Rough figures, taken from calculations and perturbed at random

Q: What does approximate HSE06 give for Ti on Hf's site next to Zr on Hf's site in HfO2 in Pca21?
A: The transition level above valence band (+1/0) is 0.26 eV.